These calculated values have been blurred a little, so none is exact

formula	symmetry	case	theory	result
4H-silicon carbide	-	O-Si pair (O_i–Si_C)	approximate hybrid DFT (HSE06)	pairing energy for Si_C^{×} + O_i^{×} -> (Si_C-O_i)^{×} (> 0 is attractive) 0.74 eV
β-Ga2O3	C2/m	Al on Ga's site next to Si on Ga's site	approximate hybrid DFT (HSE06)	pairing energy for neutral defects (> 0 is attractive) -0.48 eV
monoclinic HfO2	P21/c	F on O's site next to Ti on Hf's site	approximate hybrid DFT (HSE06)	pairing energy for F_O^{•} + Ti_Hf′′ -> (F_O-Ti_Hf)′ (> 0 is attractive) 0.91 eV